- NaUTa2N4 in P4mm, #99: ML-r²SCAN reflectance (633 nm) 43.4 %
- Pd5GaSi in P4/mmm, #123: ML-r²SCAN reflectance (633 nm) 62.2 %
- Pt9ZnSb2 in P4/mmm, #123: ML-r²SCAN reflectance (633 nm) 60.2 %
- Ta2Rh2Pd in C2/m, #12: ML-r²SCAN reflectance (633 nm) 56.9 %
- Sn2Mg5Ag4 in Fmmm, #69: ML-r²SCAN reflectance (633 nm) 71.7 %
- La3NiRh6Pt2 in R-3m, #166: ML-r²SCAN reflectance (633 nm) 64.4 %
- Si9P8Ru6Pt6 in Cm, #8: ML-r²SCAN reflectance (633 nm) 44.6 %
- CePtMg in P4/mmm: ML-r²SCAN reflectance (633 nm) 58.7 %
- Cu3InTe4 in I-42m, #121: ML-r²SCAN reflectance (633 nm) 15.8 %
- Y2Th2Mn4Ga3Tc in C2: ML-r²SCAN reflectance (633 nm) 56.1 %
- LiHfPt4Zn2 in P4/mmm: ML-r²SCAN reflectance (633 nm) 56.5 %
- MnGe in P213: ML-r²SCAN reflectance (633 nm) 52.9 %
- Ba3TiMnSb4 in P4/mmm, #123: ML-r2SCAN+rVV10 reflectance (633 nm) 35.2 %
- V4Zr3Mo in Pmmm, #47: ML-r²SCAN reflectance (633 nm) 55.4 %
- Mg3AlZn4Ga7Pd in P6_3/mmc, #194: ML-r²SCAN reflectance (633 nm) 76.2 %
- Ag6GeBiTe4O4 in R-3m, #166: ML-r2SCAN+rVV10 reflectance (633 nm) 26.4 %
- Sr2MgCu2Ga in Ibam, #72: ML-r²SCAN reflectance (633 nm) 67.3 %
- CaY2Ni4Ga2 in C2/m, #12: ML-r²SCAN reflectance (633 nm) 55.4 %
- Br2VPt3Si4 in P-4m2, #115: ML-r²SCAN reflectance (633 nm) 41.7 %
- Ba4Zr2Ga8Cu2Rh in I4/mmm, #139: ML-r²SCAN reflectance (633 nm) 54.5 %
- Ca2Pt4AgSn3 in P-4m2, #115: ML-r²SCAN reflectance (633 nm) 61.7 %
- Y5IrAu2 in Pbam, #55: ML-r²SCAN reflectance (633 nm) 53.5 %
- Sr8Mg2Ir in C2/m, #12: ML-r²SCAN reflectance (633 nm) 60.1 %
- CaZnIn12Ga2 in Cmcm, #63: ML-r²SCAN reflectance (633 nm) 86.2 %
- V5Pd4Zn in P4/mmm, #123: ML-r²SCAN reflectance (633 nm) 59.0 %
- Sc2Ru5Si3 in Cmc2_1, #36: ML-r²SCAN reflectance (633 nm) 52.9 %
- MgAu2Ga5 in Pbam, #55: ML-r²SCAN reflectance (633 nm) 74.8 %
- Ag5Au12Y2 in Immm, #71: ML-r²SCAN reflectance (633 nm) 76.1 %
- Pd6PtGa in P4/mmm: ML-r²SCAN reflectance (633 nm) 68.8 %
- Sc2HfRu3Ge3 in Amm2, #38: ML-r²SCAN reflectance (633 nm) 50.1 %
- MgMn11Al11Au in P2/m, #10: ML-r²SCAN reflectance (633 nm) 55.7 %
- Ba12Ge10Pt9 in P2/c, #13: ML-r²SCAN reflectance (633 nm) 44.0 %